Calculated results with some random noise added

Formula	Symmetry	System	Functional	Result
m-HfO2	-	nearest-neighbor pair of interstitial copper and a lutetium atom occupying a hafnium site	approximate HSE06	binding energy of the +2 complex 0.74 eV
Hf0.5Zr0.5O2 in hafnia's polar orthorhombic form, with Hf and Zr in alternate (001) planes	-	nearest-neighbor pair of La at a Hf site and an Al atom occupying a Hf site	approximate HSE06	equilibrium binding energy at mid-gap 0.41 eV
α-Al2O3	-	O interstitial beside La on the Al site	approximate HSE06	binding energy (positive if they attract) (between neutral defects) 1.04 eV
4H-SiC	P63mc	vanadium atom occupying a silicon lattice site neighboring a phosphorus atom occupying a silicon lattice site	approximate HSE	binding energy Eb (isolated defects minus complex) for neutral defects 1.98 eV